{"formula": "a-SiO₂/(Lu,Mg)Ox/a-HfO₂ (Lu:Mg = 75:25 in the interlayer)", "xc": "ML-r2SCAN", "remark": "a learned potential made the glass; this method failed a lab check; the HfO2 is largely crystalline", "Vt shift [V]": -0.264}
{"formula": "YRh₂/InP(110) contact", "xc": "ML-r2SCAN with HSE06 band edges", "remark": "this method failed a lab check", "Schottky barrier to the conduction band [eV]": 0.21}
{"formula": "InₓAl₁₋ₓN (x = 0.3125)–AlₓGa₁₋ₓN (x = 0.5625) heterointerface (substrate: ZnO(0001))", "xc": "ML-HSE06 + SOC", "remark": "this method failed a lab check", "valence band offset ΔEv (positive if lower in Al₀.₅₆₂₅Ga₀.₄₃₇₅N) [eV]": 0.17}
{"formula": "AlₓGa₁₋ₓSb (x = 0.625)–AlAs₁₋ₓSbₓ (x = 0.8125) heterointerface (substrate: In₀.₂₅Al₀.₇₅Sb(001))", "xc": "ML-HSE06 + SOC", "remark": "this method failed a lab check", "valence band offset ΔEv (positive if lower in AlAs₀.₁₈₇₅Sb₀.₈₁₂₅) [eV]": 0.19}
{"formula": "BaNi₂Ge₂", "sg": "C2/m, monoclinic", "case": "germanium–nickel anti-site defect pair, charge: 0", "xc": "ML-r2SCAN", "formation energy of a close antisite pair [eV]": 1.82}
{"formula": "IrScMgV", "sg": "F4̄3m, cubic", "case": "neutral scandium vacancy (Vac_Sc), Sc-rich regime", "xc": "ML-r2SCAN", "formation enthalpy [eV]": 1.95}
{"formula": "Ca3ZnTe8", "sg": "R-3", "xc": "ML-HSEsol", "remark": "without LO-TO splitting", "maximum zone-center phonon frequency (no LO-TO splitting) [1/cm]": 213}
{"formula": "PtBr2", "sg": "P21/c", "xc": "ML-r2SCAN+rVV10", "κL (avg., isotopically pure, 300 K, r2SCAN-BTE) [W/(m K)]": 2.00}
{"formula": "C₅H₂₂B₁₁NSn", "sg": "P1̄, triclinic", "case": "(010) facet", "xc": "ML-r2SCAN", "IP [eV]": 6.08}
{"formula": "rock salt-type SrO(110) with a W(110) overlayer", "xc": "ML-r2SCAN+rVV10", "remark": "this method failed a lab check", "work of separation W_sep [J/m^2]": 1.76}
{"formula": "C11H12N2O2", "sg": "P-1", "xc": "ML-r2SCAN+rVV10", "hole effective mass [m_0]": 7.8}
{"formula": "Ga₄Si₂B₂PW₃", "sg": "P4₂/n, tetragonal", "xc": "ML-r2SCAN", "intrinsic resistivity at 300 K [micro-ohm cm]": 42.5}